Surrogate-model predictions for materials that may not exist (not calculations):

ML-DFT-r2SCAN run on ZrRhGe (F-43m) finished: shear modulus = 33.1 GPa